Estimates for ideal, clean interfaces

We ran surrogate r2SCAN+rVV10 on P63/mmc PtSn(10-10) on Fd-3m Ge(110) (remark: this method failed a lab check: work of separation) and found that its work of separation is 2.06 J/m².